Estimated by a model fitted to DFT

At the ML-r2SCAN+rVV10 level, a LiZn(110) (Fd-3m)/MgF₂(101) (P4₂/mnm) junction (remark: this method failed a lab check: work of separation) shows a work of separation of 0.7 J/m².

At the ML-r2SCAN+rVV10 level, a Bi₂Te₂S(0001) (R-3m)/Ag₂BaSnSe₄(010) (I222) junction shows a work of separation of 0.2 J/m².

According to ML-r2SCAN+rVV10, a Cu₂GeTe₃(010) (Imm2)/LaYO₃(100) (Pnma) junction (remark: this method failed a lab check: work of separation) has a work of separation of 1 J/m².

At the ML-r2SCAN+rVV10 level, a BaTe₂(101) (I4/mcm)/BaO(100) (Fm-3m) junction shows a work of separation of 0.6 J/m².

According to ML-r2SCAN+rVV10, P4/mmm CoPt(101) on Pnma SrV2O6(100) (remark: this method failed a lab check: work of separation) has a work of separation of 0.5 J/m².

At the ML-r2SCAN+rVV10 level, a Ru₂Si(010) (Pnma)/Ti₃AlN(110) (Pm-3m) junction shows a work of separation of 5 J/m².

According to ML-r2SCAN+rVV10, YF₃(010) (β-YF3 structure) covered by Al(111) (remark: this method failed a lab check: a work of adhesion's change between two substrates) has a work of separation of 0.3 J/m².

According to ML-r2SCAN+rVV10, a MnPt(101) (P4/mmm)/KO(111) (Cmce) junction (remark: this method failed a lab check: work of separation) has a work of separation of 0.5 J/m².

According to ML-r2SCAN+rVV10, a ZrGe₂(021) (Cmcm)/Sb₂Te(0001) (P-3m1) junction has a work of separation of 0.7 J/m².

According to ML-r2SCAN+rVV10, a DyH₂(110) (Fm-3m)/MgTi₂O₅(001) (Cmcm) junction (remark: this method failed a lab check: work of separation) has a work of separation of 1.8 J/m².

According to ML-r2SCAN+rVV10, a TiAl₃(101) (I4/mmm)/ErMg(111) (Pm-3m) junction has a work of separation of 2.8 J/m².

At the ML-r2SCAN+rVV10 level, a CoSi(100) (P2₁3)/SrPd₂(100) (Fd-3m) junction shows a work of separation of 2.6 J/m².

According to ML-r2SCAN+rVV10, an AlGaN₂(100) (Pmc2₁) [wurtzite (11-20)]/Rb₂Se(111) (Fm-3m) junction has a work of separation of 0.3 J/m².

At the ML-r2SCAN+rVV10 level, a PtSi(101) (Pnma)/AlB₂(0001) (P6/mmm) junction shows a work of separation of 3 J/m².

At the ML-r2SCAN+rVV10 level, P-6m2 TaN(10-10) on Pm-3m YbIn(100) shows a work of separation of 2.4 J/m².

At the ML-r2SCAN+rVV10 level, Pnma Pt3Ge2(100) on Pnma Ni2Si(100) shows a work of separation of 3.6 J/m².

According to ML-r2SCAN+rVV10, a NiSi₂(111) (Fm-3m)/BeSe(111)A (F-43m) junction (remark: this method failed a lab check: work of separation) has a work of separation of 1 J/m².

According to ML-r2SCAN+rVV10, a TbTe(100) (Fm-3m)/SrGa₄(112) (I4/mmm) junction has a work of separation of 1.1 J/m².

At the ML-r2SCAN+rVV10 level, C2/c Ta6S(100) on P63/mmc AlTi4N3(0001) shows a work of separation of 4.1 J/m².

According to ML-r2SCAN+rVV10, Fm-3m Pb(111) on Im-3m Na(111) has a work of separation of 0.8 J/m².

According to ML-r2SCAN+rVV10, a SrTiO₃(100) (Pm-3m)/K₂MgH₄(001) (I4/mmm) junction has a work of separation of 1.7 J/m².

At the ML-r2SCAN+rVV10 level, a Hf₅Ge₃(10-11) (P6₃/mcm)/InGaP₂(112) (P-4m2) [zincblende (110)] junction (remark: this method failed a lab check: work of separation) shows a work of separation of 2.2 J/m².

At the ML-r2SCAN+rVV10 level, Hf(0001) on CoSi2(111) (fluorite structure) (remark: this method has passed no lab check, and failed one on pairs that react) shows a work of separation of 4.2 J/m².

At the ML-r2SCAN+rVV10 level, a Cu₂SnTe₃(010) (Imm2)/Zr₂InN(0001) (P6₃/mmc) junction shows a work of separation of 2.5 J/m².